Estimates from a network trained on simulations for known or invented materials.

We ran ML-r2SCAN+rVV10 on a-(ZnO)0.785(In2O3)0.075(WO3)0.14 (remark: a learned potential made the glass) and found that its dens. is 6.20 g/cm^3. We ran ML-HSE06 with spin–orbit coupling on the GaSb0.25As0.75/In0.125Ga0.875As0.875P0.125 heterojunction, coherently strained to (110)-oriented Ge (remark: this method failed a lab check) and found that its Ec(In0.125Ga0.875As0.875P0.125) - Ec(GaAs0.75Sb0.25) is -0.12 eV. When the (001) surface of HfPdO4 [P-1] is calculated with ML-r2SCAN, the surface energy per unit area is 1.36 J/m2. We ran ML-r2SCAN+rVV10 on silver(111) on a ruthenium monosilicide (110) (caesium chloride type) substrate (remark: this method failed a lab check) and found that its work of interfacial separation per unit area is 2.35 J/m2.